Estimates, from a fitted model

Columns: ML-estimated index of refraction; ML-estimated volume modulus [GPa]; ML-estimated band gap [eV]
CH₃NiS₃, 2.2, 18.0, 2.22
RbPF₆, 1.3, 12.9, 10.19
Mg₃Ga₂Ge₃O₁₂, 1.8, 155, 5.31
In₂Ga₅Sn₂GeN₇, 2.9, 126, 1.34
Li₂TeCrCl₆, 2.0, 21.2, 1.67
InFeS2, 3.2, 49.3, 1.06
GeSbI₄NO (P6₃/m), 2.6, 12.8, 1.74
K₂MgCl₄(Li₂O)₂, 1.6, 34.9, 6.44
SrBrCl, 1.8, 34.9, 6.66
NaAlVHO₅, 1.8, 73, 3.56
Cr₂TeF₁₄, 1.5, 16.8, 2.38
KAlTiO₄, 1.7, 53, 5.08
CsAlS₂O₈ (P321), 1.5, 30.5, 7.98
ClH₄O₄Sb, 1.6, 25.8, 4.39
InAsH₄O₆, 1.6, 44.8, 4.55
Na₀.₇₁Co₀.₉Fe₀.₁O₂, 2.3, 90, 1.02
Ca₂TbTi₃FeO₁₁, 2.3, 179, 2.19
CsSn₂Hg₃Br₆Cl₅, 2.0, 13.5, 2.88
K₂H₂SeO₅, 1.5, 23.0, 5.27
Na2Mn2S3O12, 1.6, 49.6, 5.82
F2, 1.4, 4.01, 6.13
TiCCl3F3 (C2/m), 1.7, 8.8, 3.32
MnSbO2Cl, 2.1, 47.3, 3.02
COSe, 1.7, 5.9, 4.97